Formula; Functional; Remark; Electron Schottky barrier [eV]
graphite/ML PdS₂ contact; ML-r2SCAN+rVV10 with HSE06 band edges; this method failed a lab check; 0.65
VS₂/ML BiOI contact; ML-r2SCAN+rVV10 with HSE06 band edges; this method failed a lab check; 0.79